Machine-learning estimates, not calculations

Q: What does ML-estimated HSE06 hybrid DFT give for the O_i–Ge_i pair in zinc-blende SiGe (ordered mixed crystal)?
A: The binding energy (positive if they attract) (Ge_i(+2) + O_i(0) → Ge_i–O_i(+2)) is 0.72 eV.

Q: What does estimated HSE06 hybrid DFT give for the Si_O–Ge_Zr pair in monoclinic ZrO2 [P21/c, monoclinic]?
A: The binding energy (positive if they attract) (Fermi level at the host's own trapped hole's level) is 1.06 eV.

Task: estimate the estimated HSE06 hybrid DFT result for the Zr_Ga–Be_Ga pair in monoclinic InGaZnO4 [P2/m, monoclinic] (ordered mixed crystal).
Answer: binding energy (positive if they attract) (Be_Ga(0) + Zr_Ga(+1) → Be_Ga–Zr_Ga(+1)) 0.2 eV

Q: What does ML-HSE06 hybrid DFT give for the Te_Si–Ag_Si pair in Si?
A: The binding energy (positive if they attract) (Ag_Si(0) + Te_Si(+1) → Ag_Si–Te_Si(+1)) is 1.68 eV.

Q: What does surrogate HSE06 hybrid DFT give for the V_N–Hf_B pair in c-BN?
A: The binding energy (positive if they attract) (Hf_B(+1) + v_N(+1) → Hf_B–v_N(+2)) is 1.3 eV.

Task: estimate the ML-HSE06 hybrid DFT result for the K_i–Ba_Si pair in beta-SiC.
Answer: binding energy (positive if they attract) (Fermi level at the valence band's top) 0 eV

Task: estimate the surrogate HSE06 hybrid DFT result for the Cu_i–N_O pair in orthorhombic HfO2 [Pca21, orthorhombic].
Answer: binding energy (positive if they attract) (N_O(-1) + Cu_i(+1) → N_O–Cu_i(0)) 0.73 eV

Q: What does ML-predicted HSE06 hybrid DFT give for Sn on Mo's site next to interstitial Cr in 2H-MoS2 [P63/mmc]?
A: The binding energy (positive if they attract) (Sn_Mo(-2) + Cr_i(+2) → Sn_Mo–Cr_i(0)) is 2.04 eV.